Estimates only: a machine-learned model predicted what each named method would give, and no value below is a calculation or measurement. Some random noise has been added.

System: a pair made of substitutional Fe on the Si site and a missing Si atom in hafnon (hafnium orthosilicate); functional: ML-predicted hybrid DFT (HSE06); binding energy for neutral pair from neutral constituents (isolated defects minus complex): 0.8 eV.
Evaluating the binding energy of the complex (> 0 is attractive) for neutral defects for a defect pair of C incorporated on the O sublattice and N incorporated on the O sublattice in anatase (titanium(IV) oxide) with ML-predicted hybrid DFT (HSE06) gives 2.0 eV.
The ML-predicted hybrid DFT (HSE06) number for the binding energy (positive if they attract) (between neutral defects) of a Zr–Cr defect pair (Zr(B)–Cr(B)) in h-BN is 0.9 eV.
Question: For Au on Zn's site next to Fe on Zn's site in ZnTe (F-43m), what is the binding energy (positive if they attract) (between neutral defects) in ML-predicted hybrid DFT (HSE06)? Answer: about 1.95 eV.
Applied to the Sc-Sn pair (Scᵢ–Sn_{B}) in zinc-blende AsB, ML-predicted hybrid DFT (HSE06) gives the pairing energy (positive means attraction) for neutral pair from neutral constituents as about 0.6 eV.
The ML-predicted hybrid DFT (HSE06) data give the pairing energy (isolated neutral defects minus neutral pair, positive if bound) for the 1NN complex of the Zn adatom with an extra C atom on the monolayer in MoSe2 monolayer as 2.2 eV.
For the pairing energy (neutral defects, > 0 is attractive) for a Fe-on-Ge substitution next to a F interstitial in α-quartz GeO2, the ML-predicted hybrid DFT (HSE06) value is 2.33 eV.
ML-predicted hybrid DFT (HSE06) predicts the E_bind (neutral pair from neutral constituents, > 0 is attractive) for the Ptᵢ-Auᵢ associate in GaAs to be 1.3 eV.
The binding energy (neutral pair from neutral constituents, > 0 is attractive) for a complex of La-site Be and an Al vacancy in rhombohedral LaAlO$_{3}$, according to ML-predicted hybrid DFT (HSE06), is about 1.3 eV.
When H at an interstitial site complexed with La substituting for Ga in zincblende GaP (No. 216) is treated with ML-predicted hybrid DFT (HSE06), the Eb (neutral defects, energy released on pairing) is about 1.11 eV.
We report the ML-predicted hybrid DFT (HSE06) binding energy (positive if bound) for neutral pair from neutral constituents for the Hf_In–Ga_In center in bixbyite In2O3 (Ia-3) as 0.6 eV.
ML-predicted hybrid DFT (HSE06) predicts the binding energy (positive if they attract) (between neutral defects) for Li on Cu's site next to Ni on Cu's site in Cu2O (Pn-3m) to be 0.7 eV.
Evaluating the binding energy (neutral defects, > 0 is attractive) for a gold atom occupying an indium lattice site paired with zirconium at an interstitial site (Au_In–Zr_i) in InP with ML-predicted hybrid DFT (HSE06) gives about 2.3 eV.
